Estimated by a model fitted to DFT

TiB (101) covered by La (111)
functional: ML-estimated r²SCAN+rVV10
remark: this method has passed no lab check, and failed one on pairs that react
separation work: 2.94 J m-2